Estimates for ideal, clean interfaces

Compound, Method, Remark, Result
cubic NbRh3(111) grown on cubic Fe3Si(100), ML-estimated r²SCAN+rVV10, -, work per unit area to separate the interface into two free surfaces 4.46 J/m2
Nb(110)/KTaO3(110) (cubic perovskite structure) interface, ML-estimated r²SCAN+rVV10, this method failed a lab check: a work of adhesion's change between two substrates, reversible work per unit area to separate the interface into two free surfaces 1.8 J/m2
tetragonal WB(001) grown on cubic Li(100), ML-estimated r²SCAN+rVV10, -, work per unit area to separate the interface into two free surfaces 2.18 J/m2
Im-3m Fe(100) on Pm-3m TbZn(110), ML-estimated r²SCAN+rVV10, -, work per unit area to separate the interface into two free surfaces 3.2 J/m2
P4/mbm V3B2(201) on I41md NbP(101), ML-estimated r²SCAN+rVV10, -, work per unit area to separate the interface into two free surfaces 4.34 J/m2
P4/mmm FePd(001) on I41/amd Mo2N(101), ML-estimated r²SCAN+rVV10, -, work per unit area to separate the interface into two free surfaces 4.94 J/m2
hexagonal BaNiO3(10-10) grown on orthorhombic BiTaO4(010), ML-estimated r²SCAN+rVV10, -, work per unit area to separate the interface into two free surfaces 1.27 J/m2
tetragonal BaTiO3(110) grown on orthorhombic SrGd2O4(001), ML-estimated r²SCAN+rVV10, -, work per unit area to separate the interface into two free surfaces 1.96 J/m2